Learned estimates of DFT results for real and hypothetical materials (not first-principles results):

We ran an ML model of a dielectric-dependent hybrid + spin-orbit coupling on the KₓAg₁₋ₓNbO₃ (x = 0.5)/Sr₀.₅Pb₀.₅Zr₀.₇₅Ti₀.₂₅O₃ heterojunction on BaSnO₃(001) (remark: this method failed a lab check) and found that its valence band offset (K₀.₅Ag₀.₅NbO₃ relative to Sr₀.₅Pb₀.₅Zr₀.₇₅Ti₀.₂₅O₃) is -0.38 eV.
We ran an ML model of a dielectric-dependent hybrid + spin-orbit coupling on the KSbO₃/KNbO₃ heterojunction on BaTiO₃(001) (remark: this method failed a lab check) and found that its valence band offset (KSbO₃ relative to KNbO₃) is -0.31 eV.
When KTa0.5Nb0.5O3/PbTiO3 on La0.5Bi0.5GaO3(001) is calculated with an ML model of a dielectric-dependent hybrid + spin-orbit coupling (remark: this method failed a lab check), the valence band offset (KTa₀.₅Nb₀.₅O₃ relative to PbTiO₃) is -1.28 eV.
When the La₀.₅Y₀.₅Sc₀.₂₅In₀.₇₅O₃/BaSnO₃ heterojunction on Ba₀.₅Ca₀.₅ZrO₃(001) is calculated with an ML model of a dielectric-dependent hybrid + spin-orbit coupling (remark: this method failed a lab check), the valence band offset (La₀.₅Y₀.₅Sc₀.₂₅In₀.₇₅O₃ relative to BaSnO₃) is 0.54 eV.